Surrogate-model predictions

- ordered Hf0.5Zr0.5O2 (space group Pc, #7), vacancy on the oxygen sublattice neighboring a potassium interstitial (V_O–K_i), compositionally ordered alloy: ML-predicted HSE06 binding energy (> 0 is attractive) for V_O (q = -2) + K_i (q = +1) -> (V_O-K_i) (q = -1) 1.35 eV
- h-BN (space group P63/mmc), Ti on B's site next to Zn on B's site: ML-HSE06 binding energy (> 0 is attractive) for Ti_B (q = 0) + Zn_B (q = -1) -> (Ti_B-Zn_B) (q = -1) 0.38 eV
- zircon (ZrSiO4), barium atom occupying a zirconium lattice site neighboring a gallium atom occupying a silicon lattice site (BaZr–GaSi): ML-predicted HSE06 binding energy (> 0 is attractive) for Ba_Zr (q = 0) + Ga_Si (q = -1) -> (Ba_Zr-Ga_Si) (q = -1) 0.3 eV
- w-aluminium nitride, lanthanum atom occupying an aluminum lattice site neighboring a vacancy on the aluminum sublattice (LaAl–VAl): surrogate HSE06 binding energy (> 0 is attractive) for Fermi level in the middle of the gap 0.95 eV
- monoclinic zirconium oxide (space group P21/c, #14), lutetium atom occupying a zirconium lattice site neighboring a vacancy on the zirconium sublattice (LuZr–VZr): ML-predicted HSE06 binding energy (> 0 is attractive) for neutral defects -0.04 eV
- B4 zinc(II) oxide, lithium atom occupying a zinc lattice site neighboring a zinc interstitial (Li_Zn–Zn_i): surrogate HSE06 binding energy (> 0 is attractive) for Fermi level at the valence band maximum 2.18 eV
- bixbyite indium sesquioxide (space group Ia-3, #206), iodine atom occupying an oxygen lattice site neighboring an indium interstitial (I_O–In_i): ML-HSE06 binding energy (> 0 is attractive) for Fermi level in the middle of the gap -0.92 eV
- rutile SnO2 (space group P42/mnm), Ca on Sn's site next to interstitial K: estimated HSE06 binding energy (> 0 is attractive) for Ca_Sn (q = -1) + K_i (q = +1) -> (Ca_Sn-K_i) (q = 0) 0.88 eV
- low quartz (silicon dioxide), carbon atom occupying an oxygen lattice site neighboring a lithium interstitial (C_O–Li_i): ML-predicted HSE06 binding energy (> 0 is attractive) for C_O (q = +1) + Li_i (q = +1) -> (C_O-Li_i) (q = +2) -0.46 eV
- hafnium dioxide (space group Pca21, #29), oxygen on the hafnium site neighboring an iron interstitial (O_Hf–Fe_i): ML-estimated HSE06 binding energy (> 0 is attractive) for O_Hf (q = 0) + Fe_i (q = +1) -> (O_Hf-Fe_i) (q = +1) 1.89 eV
- magnesia (space group Fm-3m, #225), selenium atom occupying an oxygen lattice site neighboring a manganese interstitial (Se_O–Mn_i): ML-predicted HSE06 binding energy (> 0 is attractive) for Fermi level in the middle of the gap 0.35 eV
- diamond cubic elemental silicon, rhenium substitutional neighboring a copper interstitial (Re_Si–Cu_i): ML-estimated HSE06 binding energy (> 0 is attractive) for Fermi level at the conduction band minimum 0.96 eV
- beta-trisilicon tetranitride, sulfur atom occupying a nitrogen lattice site neighboring a vacancy on the silicon sublattice (SN–VSi): ML-estimated HSE06 binding energy (> 0 is attractive) for Fermi level at the conduction band minimum 1.91 eV
- 4H-carborundum (space group P63mc, #186), sulfur atom occupying a carbon lattice site neighboring a selenium atom occupying a silicon lattice site (SC–SeSi): estimated HSE06 binding energy (> 0 is attractive) for S_C (q = +1) + Se_Si (q = 0) -> (S_C-Se_Si) (q = +1) 1.4 eV
- zinc telluride (space group F-43m, #216), arsenic atom occupying a tellurium lattice site neighboring an arsenic atom occupying a zinc lattice site (AsTe–AsZn): ML-predicted HSE06 binding energy (> 0 is attractive) for Fermi level in the middle of the gap 0.86 eV
- cubic diamond (carbon), carbon interstitial neighboring a sodium interstitial (C_i–Na_i): ML-HSE06 binding energy (> 0 is attractive) for Fermi level at the conduction band minimum 4.98 eV